Estimated by a model fitted to DFT

fcc Pt (110)/perovskite LaLuO3 (100) interface | surrogate r²SCAN+rVV10 (remark: this method failed a lab check: work of separation) | work of separation 1.89 J m-2
α-W (111)/trigonal CaSb2O6 (11-20) interface | surrogate r²SCAN+rVV10 (remark: this method failed a lab check: work of separation) | work of separation 3.68 J m-2
tetragonal Hf2Ge (112)/perovskite GdGaO3 (110) interface | surrogate r²SCAN+rVV10 (remark: this method failed a lab check: work of separation) | work of separation 2.71 J m-2
orthorhombic IrSi (101)/rhombohedral RbDyO2 (10-14) interface | surrogate r²SCAN+rVV10 (remark: this method failed a lab check: work of separation) | work of separation 1.09 J m-2
tetragonal Hf5Te4 (110)/orthorhombic Pd2B (101) interface | surrogate r²SCAN+rVV10 | work of separation 1.89 J m-2
tetragonal CoPt (100)/rhombohedral Sb (01-15) interface | surrogate r²SCAN+rVV10 | work of separation 2.55 J m-2
Cu3Au (111) coating on lithiophosphate-structured Li3PO4 (110) | surrogate r²SCAN+rVV10 (remark: this method failed a lab check: a work of adhesion's change between two substrates) | work of separation 0.57 J m-2
orthorhombic Pd3S (001)/β-BeO2H2 (001) interface | surrogate r²SCAN+rVV10 (remark: this method failed a lab check: work of separation) | work of separation 0.65 J m-2
TiSi2 (111) [Fddd]/hexagonal Hf3Al3C5 (0001) interface | surrogate r²SCAN+rVV10 | work of separation 2.36 J m-2
tetragonal TiGa3 (112)/perovskite YScO3 (100) interface | surrogate r²SCAN+rVV10 (remark: this method failed a lab check: work of separation) | work of separation 1.49 J m-2
CuPd (110) coating on MnP-structured NiGe (011) | surrogate r²SCAN+rVV10 (remark: this method has passed no lab check, and failed one on pairs that react) | work of separation 3.06 J m-2
I4/mmm Y2BiO2(101) on Pm-3m YAg(110) | surrogate r²SCAN+rVV10 | work of separation 1.65 J m-2